Surrogate-model predictions

| formula | method | remark | work of separation [J m-2] |
|---|---|---|---|
| Pd2Si(11-21) (P-62m) grown on Pd3Sn(111) (Pm-3m) | ML-predicted r²SCAN+rVV10 | - | 3 |
| Ni3P(110) (I-4) grown on AuZn(110) (Pm-3m) | ML-predicted r²SCAN+rVV10 | - | 2.4 |
| film of Cu(111) on C54-type TiSi2(111) | ML-predicted r²SCAN+rVV10 | this method has passed no lab check, and failed one on pairs that react | 2.8 |
| CuBr(110) (F-43m) grown on CaF2(110) (Fm-3m) | ML-predicted r²SCAN+rVV10 | - | 0.3 |
| P4/mbm Nb3Si2(111) on Pnnm CuSe2(010) | ML-predicted r²SCAN+rVV10 | - | 3.2 |
| Ta4N5(100) (I4/m) grown on BaNb7O9(001) (P4/mmm) | ML-predicted r²SCAN+rVV10 | - | 1.7 |
| Ca3PN(100) (Pm-3m) grown on Ba2ZrO4(001) (I4/mmm) | ML-predicted r²SCAN+rVV10 | - | 0.9 |
| Pm-3m TmMg(110) on Pnma Ca2Si(011) | ML-predicted r²SCAN+rVV10 | this method failed a lab check: work of separation | 1.4 |
| Ba4Sb2O(001) (I4/mmm) grown on Si(100) (Fd-3m) | ML-predicted r²SCAN+rVV10 | - | 1.2 |
| MgMoO4(110) (C2/m) grown on LaSeF(10-12) (P6_3/mmc) | ML-predicted r²SCAN+rVV10 | - | 0.8 |
| Pt(111) (Fm-3m) grown on Er(10-11) (P6_3/mmc) | ML-predicted r²SCAN+rVV10 | - | 5.3 |
| C2/m Nb2Se(001) on Pm-3m HfRu(100) | ML-predicted r²SCAN+rVV10 | - | 2.9 |
| Pm-3m Sc3InN(100) on I41/amd Sn(110) | ML-predicted r²SCAN+rVV10 | - | 2.1 |
| Cu3Ge(001) (Pmmn) grown on Cu(111) (Fm-3m) | ML-predicted r²SCAN+rVV10 | - | 2.7 |
| Ni2In3(01-11) (P-3m1) grown on Cr2AlC(10-10) (P6_3/mmc) | ML-predicted r²SCAN+rVV10 | - | 1.8 |
| NbAs2(001) (C2/m) grown on Er2O2Se(0001) (P-3m1) | ML-predicted r²SCAN+rVV10 | this method failed a lab check: work of separation | 1.7 |